A fitted model's guesses for real and hypothetical materials.

Q: What does ML-r2SCAN meta-GGA give for orthorhombic CrCe₂N₃ (space group Immm, #71)?
A: The ω_p is 1.39 eV.

Q: What does ML-r2SCAN meta-GGA give for cubic Ga₁₁Nb₃Mn₂₄Li₆ (space group Pm3̄m, #221)?
A: The ω_p is 2.31 eV.

Task: estimate the ML-r2SCAN meta-GGA result for tetragonal Co₆FeMn (space group P4/mmm, #123).
Answer: ω_p 6.07 eV

Q: What does ML-r2SCAN meta-GGA give for KNa2Zn5Cu5Au2 (space group P3m1)?
A: The ω_p is 5.72 eV.

Task: estimate the ML-r2SCAN meta-GGA result for tetragonal Au₂Co₂Si₁₅ (space group P4̄m2, #115).
Answer: ω_p 3.07 eV

Task: estimate the ML-r2SCAN meta-GGA result for orthorhombic Mn₄Fe₄Si₁₀Mo₃W (space group Pmm2, #25).
Answer: ω_p 2.12 eV

Task: estimate the ML-r2SCAN meta-GGA result for tetragonal ZnSrBa₄ (space group P4/mmm, #123).
Answer: plasma energy ħω_p (r2SCAN) 2.09 eV

Q: What does ML-r2SCAN meta-GGA give for monoclinic Cu₂Ni₄Pd₃ (space group C2/m, #12)?
A: The ω_p is 5.07 eV.

Q: What does ML-r2SCAN meta-GGA give for tetragonal Pt₂CeSi₂ (space group P4/nmm, #129)?
A: The ω_p is 3.41 eV.

Q: What does ML-r2SCAN meta-GGA give for Al2MnFe (space group Fm-3m)?
A: The ω_p is 4.45 eV.

Task: estimate the ML-r2SCAN meta-GGA result for orthorhombic Sc₃MnSi₂Ir₂Pt₆ (space group Pnma, #62).
Answer: ω_p 2.28 eV

Task: estimate the ML-r2SCAN+rVV10 result for TaNbTe4 (space group P-6m2).
Answer: ω_p 1.72 eV

Task: estimate the ML-r2SCAN meta-GGA result for hexagonal NdLu₂InSi₂Pt₂ (space group P6̄2m, #189).
Answer: ω_p 3.27 eV

Q: What does ML-r2SCAN meta-GGA give for monoclinic RhAg₆Cu₂Ca₂₄ (space group P2₁, #4)?
A: The ω_p is 2.02 eV.

Q: What does ML-r2SCAN meta-GGA give for tetragonal Zn₂GaIr (space group I4/mmm, #139)?
A: The ω_p is 5.61 eV.

Task: estimate the ML-r2SCAN meta-GGA result for monoclinic In₃Ag₂Ca₂ (space group C2/m, #12).
Answer: ω_p 4.79 eV